These calculated values have been blurred a little, so none is exact.

Evaluating the migration barrier (within the (0 0 1) plane) for migration of the Ti interstitial in wurtzite beryllium monoxide (P63mc, charge state +2, unpaired electrons: 2) with approximate r²SCAN gives 1.11 eV.
Property: migration barrier (in all three dimensions); system: migration of the Ni interstitial in corundum aluminum(III) oxide (R-3c, charge state 0); approximate HSE06 value: 1.52 eV.
Question: For migration of the N interstitial in β-gallium sesquioxide (C2/m, charge state +1, unpaired electrons: 2) (remark: If the spin changes on the way, to 0 unpaired electrons, the barrier in r2SCAN could be as low as 1.16 eV, or lower if opposite spins part; If the spin changes on the way, to 0 unpaired electrons, the barrier in HSE06 could be as low as 1.17 eV, or lower if opposite spins part; In r2SCAN, in the smaller cell, this record's own spin lies at only 1.11 eV at the highest saddle of the path with 0 unpaired electrons), what is the migration barrier (along [0 1 0]) in approximate HSE06? Answer: about 2.55 eV.
Going by approximate HSE06, the migration barrier (within the (0 0 1) plane) for N migration by the interstitial mechanism in La2O3 (P-3m1, hexagonal, charge +3) should be 0.4 eV.
For migration of the Ti interstitial in wurtzite beryllium monoxide (P63mc, charge state +2, unpaired electrons: 2), the migration barrier (within the (0 0 1) plane) at the approximate HSE06 level of theory is about 0.6 eV.
The entry for Zn-vacancy-assisted migration of Zn-site Be in zinc telluride (ZnTe) (charge state -2) records the approximate r²SCAN migration barrier (in all three dimensions) as about 1.1 eV.
Q: What is the approximate HSE06 migration barrier (in all three dimensions) for migration of the Sb interstitial in germanium (Ge) (charge state +1)? A: about 1.40 eV.
In this work, the migration barrier (within the (0 1 0) plane) for migration of the H interstitial in ordered ferroelectric hafnium zirconate (Pc, charge state +1) at the approximate HSE06 level is about 0.37 eV.
Within approximate HSE06, the migration barrier (along [0 0 1]) for migration of the Ni interstitial in zircon-type hafnium(IV) silicate (I41/amd, charge state +2, unpaired electrons: 2) comes to about 0.0 eV.
With exchange and correlation described by approximate r²SCAN, the migration barrier (within the (0 0 1) plane) for Ta migration by the interstitial mechanism in WSe2 (P63/mmc, bulk 2H, charge 0, unpaired electrons: 5) (remark: If the spin changes on the way, to 1 unpaired electrons, the barrier in r2SCAN could be as low as 1.43 eV; If the spin changes on the way, to 3 unpaired electrons, the barrier in r2SCAN in the smaller cell could be as low as 1.36 eV) is about 1.95 eV.
